A fitted model's guesses for known or invented materials (not first-principles results):

Sr5MoO8 (#58) by ML-HSE06 => predicted band gap 3.52 eV
AsO (P3m1), interstitial O by ML-r2SCAN with HSE06 band edges (remark: further charges may be stable) => transition level above valence band (+1/0) 0.40 eV
bcc elemental chromium, isolated P solute atom by ML-r²SCAN => heat of solution from its element -0.10 eV
TlYSe2O8 (100) (#126), from the bulk band edges by ML-r²SCAN => ionization potential 8.24 eV
Hg2Zn3Te5 (Cmc21) by ML-r2SCAN, averaged at 300 K, over all directions => mean hole mass 0.57 mₑ
Gd2ZnSn2O2 (0001) (#160) by ML-r²SCAN => surface energy 0.76 J/m²
Ca3GeO4 (10-11) (#167), from the bulk band edges by ML-r²SCAN => ionization potential 3.66 eV
AlH2P3O10·2H2O (#13) by ML-HSE06+D3 => energy of formation -1.93 eV per atom
NbTmO4 (Pnna) by ML-r²SCAN => hole mass 3.21 m_e
In5ZrN6 (#12), neutral V(In) defect, In-rich by ML-r²SCAN => defect formation energy 0.20 eV
hexagonal WSe2(0001) covered by tetragonal Ag2BaGeS4(001) by ML-r2SCAN+rVV10 with HSE06 band edges => valence offset (film less substrate) -0.19 eV
amorphous Al92Au8 oxide by ML-r²SCAN (remark: a learned potential made the glass) => static dielectric constant 9.0
La8Mg12Zn4Cu3Ni9 (21-31) (#187) by ML-r²SCAN => work function 3.28 eV
1L-WSi2N4 contacted by Mo(110) by ML-r2SCAN+rVV10 with HSE06 band edges (remark: this method failed a lab check) => electron barrier 0.34 eV
Ga impurity in Al at T = 500 K by ML-r²SCAN => free energy of segregation to grain boundaries -0.24 eV
Ag(111)/MoC(10−11) stack by ML-r2SCAN+rVV10 (remark: this method failed a lab check) => work of separation 2.33 J/m²
α-Al(111)/hexagonal CuScO2(10-10) junction by ML-r2SCAN+rVV10 (remark: this method failed a lab check) => work of separation 1.12 J/m²
a-SiO2–HfSi interface by ML-r²SCAN (remark: a learned potential made the glass; this method failed a lab check) => effective work function 3.87 eV
Fe2Ti8O19 (#12) by ML-HSE06 => predicted band gap 3.24 eV
gallium-germanium metallic glass (85 at.% Ga and 15 at.% Ge) by ML-r2SCAN+D3 (remark: a learned potential made the glass) => formation energy -0.53 eV/atom
junction between CdTe and Mg0.75Zn0.25Te on InSb(110) by ML-HSE06 + SOC (remark: this method failed a lab check) => hole barrier from the first layer into the second 0.45 eV
Sc2Pt on Ge(001) by ML-r2SCAN with HSE06 band edges (remark: this method failed a lab check) => electron barrier 0.25 eV
Au3Pd3S8 (#166) by ML-HSE06 => predicted band gap 0.00 eV
LuS3 (#11) by ML-HSE06 with spin-orbit coupling where it matters, averaged at 300 K => mean hole mass in HSE06 0.98 mₑ
monolayer PtSe2 on Cd(10-10) by ML-r2SCAN+rVV10 => unrelaxed work of separation 0.50 J/m²
Zn3MnS4 (Pmn21) by ML-PBEsol => shear modulus 27.3 GPa
Li22Mn7Ga7CuN31 (#14) by ML-HSE06 => electronic permittivity 6.42
Bi3AsSe3 (#11) by ML-r2SCAN+rVV10 => mean electron mass 0.185 electron masses
SnS2 (stannic sulfide) (#43), (151) surface by ML-r2SCAN+rVV10 => ionization potential 6.18 eV
amorphous Ga55Mg21Si17Ti7 oxide by ML-HSE06 (remark: a learned potential made the glass) => predicted gap with tail states 4.54 eV
Ir5Fe2 (#185) by ML-r²SCAN => bulk modulus 294 GPa
Re(0001)/BaSO4(001) stack by ML-r2SCAN+rVV10 with HSE06 band edges => electron barrier 3.84 eV